Q: What does ML-RPBE give for a (11-20)-oriented surface of HfZrTiN (#160)?
A: The RPBE-calculated oxygen adsorption energy ΔE_O* is -3.32 eV.